Surrogate-model predictions

ML-predicted HSE run on monoclinic HfO2 (space group P21/c), La on Hf's site next to interstitial Fe (remark: shallow levels aren't counted) finished: (-/2-) defect level above the top of the valence band = 5.56 eV
ML-estimated HSE run on 4H-SiC (space group P63mc), Pd on C's site next to interstitial Cu (remark: shallow levels aren't counted) finished: (0/-) defect level above the top of the valence band = 2.27 eV
estimated HSE run on monoclinic gallia, pair made of a substitutional iron impurity at the gallium site and a substitutional strontium impurity at the gallium site (remark: shallow levels aren't counted) finished: (0/-) defect level above the top of the valence band = 1.33 eV